## (100) Sr$_2$Cu$_5$Te$_4$Rh$_2$ surface [Cmcm]
ML-r²SCAN results
surface formation energy: 0.63 J/m²

## (10-14) CaCO$_3$ surface [P6$_3$/mmc]
ML-r²SCAN results
surface formation energy: 0.41 J/m²

## (31-2) Lu$_2$YO$_3$ surface [C2/m]
ML-r2SCAN+rVV10 results
surface formation energy: 1.24 J/m²

## (1-11) Zr$_8$AsSi$_7$ surface [P-1]
ML-r²SCAN results
surface formation energy: 1.60 J/m²

## AlSiTe3 [R-3], (02-21) surface
ML-r2SCAN+rVV10 results
surface formation energy: 0.35 J/m²

## Ba2P2TeO9 [P-1], (103) surface
ML-r²SCAN results
surface formation energy: 0.46 J/m²

## (120) BaV$_4$N$_4$ surface [I4/m]
ML-r²SCAN results
surface formation energy: 1.19 J/m²

## Mn17In12 [I-43m], (100) surface
ML-r²SCAN results
surface formation energy: 0.99 J/m²